Bi2Fe2O5 in Cmce by ML-r2SCAN+U and HSE06 -> ε(0) 36.2
Ge1 O6 Sr1 W1 in P312, #149 by ML-DFT (r2SCAN) -> ε(0) 16.4
Ba3 Ge4 Mn2 Se16 Zn3 in Ama2, #40 by ML-r2SCANh -> ε(0) 10.7
Al2 Mn1 O8 Se1 in Cmmm, #65 by ML-r2SCAN+U and HSE06 -> ε(0) 13.4
Ag1 Bi1 O1 Te1 in P4/nmm, #129 by ML-r2SCAN+U, with HSE06's ε∞ -> ε(0) 99
K2OClF in Cmme by ML-DFT (r2SCAN) -> ε(0) 5.22
K12 O12 Rh3 Sc1 in P2/c, #13 by ML-hybrid DFT (HSE06) -> ε(0) 10.3
Al1 B1 Ba2 S5 in Cmc2_1, #36 by ML-r2SCAN and r2SCAN+rVV10 -> ε(0) 11.3
NaLu3Mg3Ag2F18 in Amm2 by ML-DFT (r2SCAN) -> ε(0) 8.3
Mo1 N4 Rb6 in P4_2/nmc, #137 by ML-DFT (r2SCAN) -> ε(0) 10.5
ScGaS3 in Pnna by ML-r2SCAN and r2SCAN+rVV10 -> ε(0) 11.3
Mn1 S2 in P4_2/m, #84 by ML-r2SCAN+U and HSE06 -> ε(0) 12.2
aluminate sodalite Sr4Al6WO16 in I-43m, #217 by ML-r2SCAN and HSE06 -> ε(0) 7.8
Be1 S4 Si1 Sr1 in Pnn2, #34 by ML-r2SCAN+rVV10 -> ε(0) 8.9
S4 Se1 Te1 Y4 in P2_12_12_1, #19 by ML-r2SCAN and r2SCAN+rVV10 -> ε(0) 16.2
olivine-type Mg2SnS4 by ML-r2SCAN and r2SCAN+rVV10 -> ε(0) 9.9